Estimates, from a fitted model

Columns: ML-estimated formation enthalpy [eV atom⁻¹]; ML-estimated Debye θ [K]; ML-estimated compression modulus [GPa]
AsF2KO2 | -2.15, 262, 25
Sr5Hf4S13 | -2.08, 290, 75
Cl6Rb2Tc | -1.63, 168, 16
Ag3P2 | -0.01, 218, 72
Cs6Li8La2Ti3O16 | -2.60, 326, 57
CaZn | -0.24, 263, 34
HoLiO2 | -3.24, 423, 110
CaI5P | -0.79, 118, 13
AgSb0.3Nb0.7O3 | -1.80, 372, 130
CrFe5O8 | -1.79, 539, 180
IrN4Nb | -0.19, 521, 270
S4TaY | -1.59, 253, 60
Hf5Sb3 | -0.68, 212, 110
RhSiZr | -1.15, 399, 180
La2BiLi | -0.69, 169, 43
Cd0.1Sr0.9F2 | -4.03, 368, 72